Estimates, from a fitted model

For each compound: ML-estimated formation enthalpy [eV/atom]; ML-estimated Debye characteristic temperature [K]
Ru7Si | -0.13 450
SnCl4 | -1.1 135
Mg2O7Ta2 | -3.1 477
ReP (I41md) | -0.38 396
BiO0.6Se0.4I | -0.74 134
HgAu3 | -0.01 135
P7Zn6 | -0.31 385
Sr0.78Ca0.22RuO3 | -2.1 434
FeI3 | -0.30 120
Mn0.8Zn0.2TiO3 | -2.8 558
Br2O3 | -0.04 188
Na7CrN4 | -0.36 421
ZrGe3 | -0.53 407
Tb3VN4O | -2.0 399
SbTeF | -1.1 161
YbAlFe2 | -0.24 311
PtSe | -0.32 192
NiH2 | 0.01 589
Sr2LiSbO15Br4 | -0.9 276
LaSiTe (P4/nmm) | -1.2 255
ZrTiTe2Rh4O16 | -1.7 515
K2SnH6 | -0.12 264
NaBrF4 | -1.6 220
Na3MoN3 | -0.47 389